Estimates, from a fitted model

The room-temperature ML-estimated Debye characteristic temperature for Tb$_{0.728}$Sm$_{0.182}$Se$_{2}$ is approximately 299 K. The room-temperature ML-estimated Debye characteristic temperature for Tb$_{6}$CoBi$_{2}$ is approximately 205 K. The room-temperature ML-estimated Debye characteristic temperature for ZnNbTa (Im$\bar{3}$m, no. 229) is approximately 332 K. The room-temperature ML-estimated Debye characteristic temperature for La3W2 is approximately 129 K. The room-temperature ML-estimated Debye characteristic temperature for Ce$_{15.7}$Mo$_{0.6}$Co$_{67.8}$Si$_{15.85}$Ge$_{0.05}$ (P6/mmm, no. 191) is approximately 369 K. The room-temperature ML-estimated Debye characteristic temperature for MnVGa2Rh4 is approximately 340 K. The room-temperature ML-estimated Debye characteristic temperature for Cr2Ge0.75Ga0.25C is approximately 482 K.